{"formula": "RbNbS2", "sg": "#194", "xc": "ML-r2SCAN", "static permittivity": 12.1}
{"formula": "SrCaHf2O6", "sg": "#17", "xc": "ML-r2SCAN", "static permittivity": 29.1}
{"formula": "ScBeAl3SiN6", "sg": "P-1", "xc": "ML-r2SCAN", "static permittivity": 10.8}
{"formula": "Sr2Co(OH)6", "sg": "#14", "xc": "ML-r2SCAN+U and HSE06", "static permittivity": 12.1}